ML-r2SCAN+rVV10 and r2SCAN predicts that GaSr2GeP [P2_1/m, #11] has a mean longitudinal polar phonon of 23.3 meV.

ML-r2SCAN predicts that AlZnAsSe [R3m, #160] has a mean longitudinal polar phonon of 35.6 meV.

ML-r2SCAN predicts that Ba3In2Sb4O16 [P2_1/c, #14] has a mean longitudinal polar phonon of 51.2 meV.

ML-r2SCAN predicts that GaCs3O3 [P2_1/c, #14] has a mean longitudinal polar phonon of 31.4 meV.

ML-r2SCAN+rVV10 and r2SCAN predicts that ZnCd4Se5 [R3m] has a mean longitudinal polar phonon of 25.8 meV.

ML-r2SCAN+rVV10 and r2SCAN predicts that As2Te3 [P63] has a mean longitudinal polar phonon of 17.3 meV.

ML-r2SCAN gives Hf2SrF10 [C2, #5] a mean longitudinal polar phonon of 41.1 meV.

ML-r2SCAN gives Ba2ZnO3 [Fdd2] a mean longitudinal polar phonon of 46.9 meV.

ML-r2SCAN predicts that NaH8BC4O4 [C2/c] has a mean longitudinal polar phonon of 46.3 meV.

ML-r2SCAN predicts that Cu4P6ON12 [I-43m, #217] has a mean longitudinal polar phonon of 82.8 meV.

ML-r2SCAN gives ZnSr2Ge2O7 [P-42_1m, #113] a mean longitudinal polar phonon of 46.7 meV.

ML-r2SCAN predicts that VAlAmHO5 [F-43m, #216] has a mean longitudinal polar phonon of 63.9 meV.